Estimates for ideal, clean interfaces

## V-terminated V2AlC(0001)–Y(0001) interface
ML-r2SCAN+rVV10 results
remark: this method has passed no lab check, and failed one on pairs that react
ideal work of separation: 3.2 J/m2